Output of a DFT surrogate for real and hypothetical materials (not simulated directly)

Calculations on Zr2P2SSe (Imm2) with ML-HSE06 yield an estimated bandgap of 0.0 eV.
With ML-HSE06, we obtain for Cs₂KBr₂ClO₉ (Pbcm, orthorhombic) an estimated bandgap of 5.9 eV.
Calculations on SrSbF₇ (P2₁/c, monoclinic) with ML-HSE06 yield an estimated bandgap of 6.6 eV.
With ML-DD-RSH-CAM with spin-orbit coupling, we obtain for Sr₄OS₃ (C2/m, monoclinic) an estimated bandgap of 4.7 eV.
With ML-GW (G0W0 from r2SCAN), we obtain for NaCaRhCl₆ (P-31c, trigonal) an estimated bandgap of 4.4 eV.
Calculations on Ra₂OI₂ (Ibam, orthorhombic) with ML-HSE06 yield an estimated bandgap of 4.0 eV.
Calculations on NiAsTe (Pbcn, orthorhombic) with ML-HSE06 yield an estimated bandgap of 0.0 eV.
With ML-HSE06, we obtain for Ca₂AuNbO₆ (Pc, monoclinic) an estimated bandgap of 3.2 eV.
With ML-HSE06, we obtain for PdAuTe₄ (P2/m, monoclinic) an estimated bandgap of 0.0 eV.
With ML-HSE06, we obtain for Sm₂BeGa₂O₇ (P-42₁m, tetragonal) (remark: 4f levels left out) an estimated bandgap of 5.4 eV.
Calculations on Nd₈Ge₇SiO₂₈ (P1, triclinic) with ML-HSE06 (remark: 4f levels left out) yield an estimated bandgap of 5.7 eV.
Calculations on LiSiO(OH)₃ (Pc, monoclinic) with ML-HSE06 yield an estimated bandgap of 7.2 eV.
Calculations on Na₃LaTl₄SnH₁₂Ir₂ (P4bm, tetragonal) with ML-HSE06 yield an estimated bandgap of 1.0 eV.
Calculations on TlTbZnTe₃ (Cmcm, orthorhombic) with ML-HSE06 (remark: 4f levels left out) yield an estimated bandgap of 1.7 eV.
Calculations on Cs₂ZnAc₂Te₅ (P2₁/m, monoclinic) with ML-HSEsol yield an estimated bandgap of 2.1 eV.
Calculations on MgBe₃In₂Ag₂S₈ (P3m1, trigonal) with ML-HSE06 yield an estimated bandgap of 1.4 eV.
Calculations on Rb₂Mg₂Se₄S (R3m, rhombohedral) with ML-HSE06 yield an estimated bandgap of 1.7 eV.
With ML-HSE06+D3, we obtain for Pd₈SnC₁₅O₄₀ (P1, triclinic) an estimated bandgap of 2.3 eV.
Calculations on Zn₇BeTeSe₇ (R3m, rhombohedral) with ML-DD-r2SCANH with spin-orbit coupling yield an estimated bandgap of 2.3 eV.
Calculations on FrCsNa₂Ir₂F₁₂ (P2₁/c, monoclinic) with ML-HSE06 yield an estimated bandgap of 2.2 eV.
Calculations on Li₂Al₂SiO₆ (C222, orthorhombic) with ML-HSE06 yield an estimated bandgap of 6.5 eV.
Calculations on ZnCdSi2Sn2As6 (I-4) with ML-HSE06 yield an estimated bandgap of 0.4 eV.
With ML-HSE06, we obtain for Ag15Se4S2F3 (I4/mmm) an estimated bandgap of 0.6 eV.
With ML-HSE06, we obtain for PdHSe (P-1) an estimated bandgap of 0.3 eV.